Formula & Space group & Functional & ε2^inter(1.25 eV) \\
\hline
BaSrCuNiCN & Imm2, no. 44 & ML-r²SCAN & 7.1 \\
Ti2Pd3Ru6 & C2/m, no. 12 & ML-r²SCAN & 63 \\
ScNi2As2 & P4/nmm, no. 129 & ML-r²SCAN & 25.9 \\
Mg24TaInAg3Pb3 & P1, no. 1 & ML-r²SCAN & 54.3 \\
Y2Mn2B2W3C4 & C2/m, no. 12 & ML-r²SCAN & 27.6 \\
La2TaGa8 & P4/mmm, no. 123 & ML-r²SCAN & 38.9 \\
LaRh2Ga2 & P4/nmm, no. 129 & ML-r²SCAN & 28.7 \\
SiNb2Se4 & C2/m, no. 12 & ML-r²SCAN & 9.5 \\
CaPt12O6 & R-3m, no. 166 & ML-r²SCAN & 23.4 \\
Cr16FeCo7B16 & P2/c, no. 13 & ML-r²SCAN & 41.5 \\
BaLa & P-3m1, no. 164 & ML-r²SCAN & 27.8 \\
TiNb2B6 & P6/mmm & ML-r²SCAN & 22.8 \\
La6Mg20Zr2Sn2As9 & P-4m2 & ML-r²SCAN & 17.5 \\
Hf2Au2Zn15 & R-3m, no. 166 & ML-r²SCAN & 31.3 \\
Y3CuAl8 & R3m, no. 160 & ML-r²SCAN & 36.2 \\
MoCuGeSi & P4/nmm, no. 129 & ML-r²SCAN & 15.8 \\